ML estimates (not first-principles results)

With ML-r2SCAN+rVV10 with HSE06 band edges, we obtain for Pmmn CrSBr(001) on F-43m ZnTe(100) a VBM of CrSBr relative to ZnTe of -1.64 eV. Calculations on CsHgF3(110) covered by PrN(100) with ML-r2SCAN+rVV10 with HSE06 band edges (remark: 4f levels left out) yield a VBM of PrN relative to CsHgF3 of 1.83 eV.